| Crystal | Functional | Remark | Formation energy [eV/atom] |
|---|---|---|---|
| a-Al–Si–O–N (21 at.% Al, 17.2 at.% Si, 53.8 at.% O and 8 at.% N) | ML-r2SCAN+rVV10 | a learned potential made the glass | -2.79 |
| amorphous Ta16Te84 | ML-r2SCAN+rVV10 | a learned potential made the glass | -0.08 |
| amorphous Sc58Si42 oxide | ML-r2SCAN+rVV10 | a learned potential made the glass | -3.42 |
| amorphous Sn60In40 oxide | ML-r2SCAN+rVV10 | a learned potential made the glass | -1.76 |
| a-GeAsSeS (atomic ratio Ge:As:Se:S = 23:31:27:19) | ML-r2SCAN+rVV10 | a learned potential made the glass | -0.10 |
| a-SiTeS (atomic ratio Si:Te:S = 31:39:30) | ML-r2SCAN+rVV10 | a learned potential made the glass | -0.26 |
| AlMoW amorphous alloy (atomic ratio Al:Mo:W = 51:38:11) | ML-r2SCAN meta-GGA | a learned potential made the glass | 0.03 |
| a-NbSbS (atomic ratio Nb:Sb:S = 32:20:48) | ML-r2SCAN+rVV10 | a learned potential made the glass | -0.63 |
| a-B–Si–O–N (21.9 at.% B, 15.9 at.% Si, 57.2 at.% O and 5 at.% N) | ML-r2SCAN+rVV10 | a learned potential made the glass | -2.55 |
| a-Ta26.8Hf2O71.1 | ML-r2SCAN+rVV10 | a learned potential made the glass | -3.07 |
| a-GaTeSe (atomic ratio Ga:Te:Se = 21:43:36) | ML-r2SCAN+rVV10 | a learned potential made the glass | -0.24 |
| a-Si21.8Y8.9Ba6.3O63.1 | ML-r2SCAN+rVV10 | a learned potential made the glass | -3.29 |
| a-Si24.8B7.4Na4.8O63 | ML-r2SCAN+rVV10 | a learned potential made the glass | -2.83 |
| a-SiSbSe (atomic ratio Si:Sb:Se = 19:27:54) | ML-r2SCAN+rVV10 | a learned potential made the glass | -0.25 |
| amorphous Ba50Si40Mg10 oxide | ML-r2SCAN+rVV10 | a learned potential made the glass | -3.18 |
| amorphous Sb52Nb23Se25 | ML-r2SCAN+rVV10 | a learned potential made the glass | -0.20 |